Estimates, from a fitted model

For each compound: ML-estimated band gap [eV]; ML-estimated average atomic volume [Å³]; ML-estimated Debye temperature θ_D [kelvins]; ML-estimated static dielectric constant
Ag1 Ge1 In1 Se4: 1.69 26.0 190 10.8
Ag20 Cd3 Rb2 S20 Sn3: 1.57 22.1 180 11.9
Tb2.98As0.02Mg0.5SiS7: 2.65 20.9 310 15.1
Mg$_{2}$Pb$_{0.95}$Sn$_{0.05}$: 0.11 26.7 270 25.8
Ag1 Ge1 La1 S4: 2.85 23.0 250 13.1
Fe$_{0.3}$Cu$_{0.7}$Cr$_{2}$S$_{4}$: 0.78 17.18 370 14.2
GaAs$_{0.73}$Sb$_{0.27}$: 0.91 24.1 320 14.1
Mg$_{0.67}$Mn$_{0.33}$SiN$_{2}$: 4.24 11.05 760 9.5
Ag2 Ba1 O1 Sn1 Te3: 1.00 28.7 150 14.4
KEr2AsS7: 2.44 23.7 240 11.4
Ni$_{0.19}$Mn$_{1.81}$O$_{3}$ [C2/m, No. 12]: 1.69 10.34 500 13.8
NaSbP2Se6: 1.89 26.1 170 14.9
Bi3 Cl3 O8 Sr3 Ti1: 3.14 18.32 250 18.3
Cs2Sn0.93In0.07I5.95: 1.23 44.4 98 8.2
BaCr$_{0.68}$W$_{0.32}$O$_{4}$: 2.67 15.50 250 10.6
Al4 S7 Sr1: 4.10 22.2 330 11.8
Rb9Sb13S24: 1.99 29.3 170 23.1
KAsS2: 2.23 27.6 190 10.6
SrSn0.99Pb0.01P2O8: 4.85 13.24 440 8.3
CdSe$_{0.9}$S$_{0.1}$: 1.74 27.6 180 9.9
Bi1 Se3 Sr1: 0.71 28.6 180 55
Cs$_{0.7}$Na$_{0.3}$NbCl$_{6}$: 2.84 28.5 160 7.7
Eu$_{2}$CuW$_{2}$N$_{0.1}$S$_{1.9}$O$_{14}$: 2.57 13.13 330 10.8
Al9H7ClO2: 2.60 13.67 480 11.4
Gd$_{2.88}$Y$_{0.12}$Si$_{2}$S$_{8}$Br: 3.03 22.5 270 13.5
Br5 Sb1: 2.19 36.6 110 6.0
C0.94B0.06Cl3: 4.15 24.3 170 3.29
EuCd$_{0.99}$Zn$_{0.01}$GeSe$_{4}$: 2.22 27.2 190 11.8
Ga1 Mg3 Nd1 Sb4: 0.50 27.8 230 24.2
Cs2Hg7N8Br6: 2.71 25.4 120 10.5
K2 Se3 Zn2: 2.94 27.0 220 8.9
As1 Cu1 Li1 O4 [Imma, No. 74]: 2.97 10.59 470 9.0